Surrogate-model predictions for known or invented materials (not calculations)

We ran ML-r²SCAN on orthorhombic La3Al10Ga2Co9 (space group Cmmm) and found that its plasma frequency is 2.30 eV.

When the KNbO3/NaTaO3 interface grown on SrSn0.25Ti0.75O3(001) is calculated with an ML model of a dielectric-dependent hybrid+SOC (remark: this method failed a lab check), the electron barrier from the first layer into the second is 1.12 eV.

We ran ML-r²SCAN on tetragonal Y5Ru2Au (space group I4/mcm) and found that its formation energy is -0.49 eV per atom.

We ran ML-r²SCAN on the (102) surface of Li2PbZnI4 (space group I-42m) and found that its ionization potential is 5.60 eV.

When the LaScO3/SrxPb1−xHfO3 (x = 0.5) interface grown on PbGeO3(001) is calculated with an ML model of a dielectric-dependent hybrid+SOC (remark: this method failed a lab check), the hole barrier from the first layer into the second is -0.74 eV.

When a (11-20) slab of trigonal LaPtSbO6 (space group P312) is calculated with ML-RPBE, the adsorption energy of H by RPBE is -1.60 eV.

When monoclinic CsRbTcO4 (space group P2_1/m) is calculated with ML-r²SCAN, the hole mass is 18.0 m_e.

We ran an ML model of a dielectric-dependent hybrid+SOC on the NaSbO3/CaHfO3 interface grown on Ca0.5Pb0.5HfO3(001) (remark: this method failed a lab check) and found that its hole barrier from the first layer into the second is -0.20 eV.